Approximate values: calculated results with some random noise added.

Turning to Sc incorporated on Ga or In sites at the In0.25Ga0.75N/GaN(0001) heterojunction interface (2.85×10¹⁴ cm⁻²) (remark: a nearly equal site gives another shift), the approximate HSE segregation energy (from the interior of In0.25Ga0.75N) amounts to 0.00 eV.
With exchange and correlation described by approximate r²SCAN, the migration barrier (within the (0 0 1) plane) for migration of the N interstitial in rhombohedral lithium metatantalate (charge state +3) is about 0.97 eV.
For a complex of Sn incorporated on the Ga sublattice and N incorporated on the As sublattice (Sn_Ga–N_As) in zinc-blende gallium monoarsenide (F-43m), the transition level above valence band (+1/0) at the approximate HSE level of theory is about 0.85 eV.
The approximate HSE number for the transition level above valence band (+1/0) of a complex of Si incorporated on the B sublattice and O incorporated on the N sublattice (Si_B–O_N) in hexagonal boron nitride is about 2.8 eV.
The table lists the approximate HSE top of the highest hop in which the guest moves for v_Ti-mediated Al_Ti diffusion in rutile titanium(IV) oxide (charge state -5) (remark: The guest and the vacancy have formal charges of one sign, so they may repel, and be kept together only by the definition) as 1.5 eV.
Approximate r2SCAN (VASP, unrelaxed, k points: 4) | sample 4 of Si0.5Ge0.5 contacted by amorphous Ti0.33(Si,Ge)0.67 with the Si atom at site 1 of plane 4 (adjacent to 1 Ge and 3 Si) replaced by S | shift of the electron barrier | about -0.35 eV
Approximate r²SCAN upper bound on the migration barrier (in all three dimensions) for migration of the Mn interstitial in zircon-type hafnium(IV) silicate (charge state 0, unpaired electrons: 3): about 2.67 eV.
For the binding energy (positive if they attract) (between neutral defects) for a complex of the F interstitial and a substitutional B dopant (F_i–B_Si) in c-elemental silicon, the approximate HSE value is about 2.1 eV.
Entry for migration of the Ar interstitial in tetragonal strontium titanium trioxide (charge state 0): approximate r²SCAN upper bound on the migration barrier (in all three dimensions) = 1.58 eV.
The approximate r²SCAN prediction for the energy relative to the main interface site (as an interstitial, in the interior of Si0.5Ge0.5) of interstitial Br at the Si0.5Ge0.5/Si(111) interface (1.95×10¹⁴ cm⁻²) (remark: another sort of site lies lower; the alloy is an ordered stand-in) is about -0.02 eV.
What does approximate HSE give for the metastable transition level below conduction band (-2/-3) of a complex of Ta incorporated on the Hf sublattice and Ga incorporated on the Hf sublattice (Ta_Hf–Ga_Hf) in ordered Hf0.5Zr0.5O2 (Pc, long-range-ordered alloy)? 0.47 eV.
The approximate r²SCAN value of the energy relative to the main interface site (in place of Ge, in the interior of Si0.75Ge0.25) for S in place of Ge or Si at the interface of Si0.75Ge0.25 on Si(001) (1.69×10¹⁴ per cm²) (remark: the alloy is an ordered stand-in) is -0.02 eV.
Within approximate r2SCAN+rVV10 with HSE06 band edges, the valence offset (film less substrate) for the BeO2H2(001)/InAs(110) heterojunction comes to about -4.86 eV.
The approximate r²SCAN data give the segregation energy (from the interior of GaN) for AlN on (0001) GaN with Bi substitution for N at the interface (2.85×10¹⁴ cm⁻²) as -0.01 eV.
The migration barrier (in all three dimensions) that approximate r²SCAN assigns to Mn migration by the interstitial mechanism in In2O3 (Ia-3, bixbyite, charge +2, unpaired electrons: 5) is 0.6 eV.
What does approximate HSE06 + spin-orbit coupling give for the electron barrier from the first layer into the second of In0.0625Al0.9375N/GaN, strained to GaN (0001)? -0.96 eV.
For v_Ti-mediated Al_Ti diffusion in hcp titanium, approximate r²SCAN gives the activation energy of diffusion as 2.99 eV.
For RhSn2 on 3C-SiC(001) (remark: this method failed its lab check), approximate r2SCAN with HSE06 band edges gives the electron barrier as about 0.6 eV.
